Machine-learning estimates, not calculations

compound & method & remark & work of separation [J/m²] \\
\hline
monoclinic CuAl(001) grown on sulvanite-type Cu3TaTe4(110) & estimated r2SCAN+rVV10 & this method failed a lab check: work of separation & 1.18 \\
orthorhombic FeAl6(100) grown on orthorhombic NaAlF4(010) & estimated r2SCAN+rVV10 & this method failed a lab check: work of separation & 0.39 \\
D019 Ti3Al(20-21) grown on anti-ThCr2Si2-type Gd2BiO2(001) & estimated r2SCAN+rVV10 & - & 2.93 \\
Fd-3m Bi2Ru2O7(111) on P63/mmc V2AlC(0001) & estimated r2SCAN+rVV10 & - & 4.57 \\
CuAu(101) bonded to Ti-terminated PbTiO3(100) (tetragonal perovskite structure) & estimated r2SCAN+rVV10 & this method failed a lab check: a work of adhesion's change between two substrates & 0.97 \\
CoAl(110) bonded to GaPO4(01−12) (berlinite structure) & estimated r2SCAN+rVV10 & this method failed a lab check: a work of adhesion's change between two substrates & 1.24 \\
Zn(0001) bonded to Ti-terminated CaTiO3(010) (orthorhombic perovskite structure) & estimated r2SCAN+rVV10 & this method failed a lab check: a work of adhesion's change between two substrates & 0.7 \\
tetragonal Nb4N5(001) grown on cubic ZrC(100) & estimated r2SCAN+rVV10 & - & 2.38 \\